# Learned estimates of DFT results (not simulated directly)

| Formula | Space group | Method | Estimated band gap [eV] |
|---|---|---|---|
| Cu2MgSnSe3O | Cm | ML-DD-r²SCANH with spin-orbit coupling | 0.80 |
| Ga3AlSb4 | P-43m | ML-hybrid DFT (HSE06) | 1.03 |
| ZnNiCr4Te8 | F-43m, No. 216 | ML-hybrid DFT (HSE06) | 0.00 |
| Na2Al2HfS6 | Cc, No. 9 | ML-hybrid DFT (HSE06) | 3.25 |
| SrNp2Br10 | Pnma | ML-hybrid DFT (HSE06) | 2.62 |
| Ag2ZnTiS4 | Pmn2_1, No. 31 | ML-hybrid DFT (HSE06) | 2.09 |
| Hf2Sn4S15 | P2/m, No. 10 | ML-DD-RSH-CAM with spin-orbit coupling | 1.46 |
| La2TeIn | P4/mmm, No. 123 | ML-hybrid DFT (HSE06) | 0.00 |
| Eu3RhO7 | P4/mmm, No. 123 | ML-hybrid DFT (HSE06) | 0.07 |
| YIn3Cu4As4O20 | Cm | ML-hybrid DFT (HSE06) | 3.82 |
| CaY4S7 | Pmn2_1, No. 31 | ML-hybrid DFT (HSE06) | 1.75 |
| Na3In5Te3Se6 | P-3, No. 147 | ML-GW (G0W0 from r²SCAN) | 2.22 |
| PtWSe3 | P2_1, No. 4 | ML-HSE06+D3 | 0.61 |
| CsLuO2 | P63/mmc | ML-GW (G0W0 from HSE06) | 5.13 |
| Ce(NH)2 | Pnma, No. 62 | ML-HSE06+D3 | 2.42 |
| CuGd2O4 | I4_1/a, No. 88 | ML-hybrid DFT (HSE06) | 3.00 |